Estimates, from a fitted model

For each compound: ML-estimated ΔH_f [eV/atom]; ML-estimated volume per atom [Å³]; ML-estimated thermal conductivity [W/(m K)]; ML-estimated linear thermal expansion coefficient [10⁻⁶ K⁻¹]; ML-estimated volume modulus [GPa]
DySBr -2.3 28.7 2.11 16 26.6
LaZr15 -0.05 24.2 11.7 7.1 83
La4GeS8 -2.1 24.3 1.12 12 63
La2TiF10 -4.1 14.16 1.79 12 56
LaSi3 -0.51 19.57 18.6 13 79
Fe3AgPbF11 -2.3 13.41 1.72 13 66
Pr2Ge3Te5S4 -0.9 28.1 0.72 13 32.4
Ca0.1Ba0.9WO4 -2.8 15.89 2.40 11 61
F18Ga3Na3Sc2 -3.4 13.09 2.80 13 54
Eu6Zr -0.05 43.4 1.69 27 14.3
KTlAgICl4 -1.0 30.1 0.267 33 17.4
Sr(BH4)2 -0.36 10.14 3.17 24 24.8
Cr3.41Pt0.59 -0.03 12.67 7.8 10 199
InBiCl4O -1.3 24.6 0.62 21 25.4
Rb9CeSbAs3 -0.63 40.3 0.56 34 17.1
Nd3B2 -0.29 22.7 8.5 10 55
Ge5Ir3 -0.36 16.24 8.5 10 166
Rb2PdCl4 -1.6 32.1 1.15 44 13.6
I4/mcm Rb5P3 -0.48 34.8 0.82 34 18.5
ClO3 -0.12 15.25 2.17 48 10.4
P63/mmc PdTe0.98Bi0.02 -0.41 21.2 14.2 15 94
Be2Fe4SiB6 -0.33 8.21 16.5 9 209
P42/mnm NiC2 0.31 8.44 40.7 9 221
Nb0.8181Hf0.0909B2 -0.75 9.04 75 7.1 283
AlCrBr6 -1.2 29.4 0.91 26 12.7
Pm-3 Zn11Ga2 -0.05 15.61 60 22 75
rhombohedral PrOF -4.2 15.11 5.1 13 124
Au2Ni17 -0.02 11.56 100 13 186
YSb2 -0.9 27.0 11.0 14 60
Sn2Mg -0.14 25.5 29.6 21 42.1
NbNi2 -0.23 13.07 49.5 10 202
Zn2MoF10 -2.6 12.97 1.84 16 37.7